# Estimates from a network trained on simulations for known or invented materials (not first-principles results)

[ML-r²SCAN] K3TlSc2O6 [C2/m]: effective mass of electrons = 0.6 m0
[ML-r²SCAN] KCuU2V2O12 [Pc]: effective mass of electrons = 16 m0
[ML-r²SCAN+U] TlCe(CO₃)₂ [C2/c, no. 15]: effective mass of electrons = 35 m0
[ML-r²SCAN] Sr2TiTeIrO8 [P-1]: effective mass of electrons = 9 m0
[ML-r²SCAN] ZnNbF6 [P-1]: effective mass of electrons = 13 m0
[ML-r²SCAN] BaGd₂GeO₅ [P4/mbm, no. 127]: effective mass of electrons = 1.0 m0
[ML-r²SCAN+rVV10] C₃H₅CuN₄Se [P2₁/c, no. 14]: effective mass of electrons = 3 m0
[ML-r²SCAN+rVV10] CsCrNp2Se6S [R-3]: effective mass of electrons = 5 m0
[ML-r²SCAN+rVV10] Th(SO4)2·9H2O [P21/m]: effective mass of electrons = 12 m0
[ML-r²SCAN+rVV10] Sr₃PBr₃ [Pm-3m, no. 221]: effective mass of electrons = 0.4 m0
[ML-r²SCAN+rVV10] TlTeAt [P3m1, no. 156]: effective mass of electrons = 0.3 m0
[ML-HSE06 with spin-orbit coupling where it matters, over all directions] Sr₂As₂O₇ [Imma, no. 74], carriers: electrons: effective mass of electrons = 0.3 m0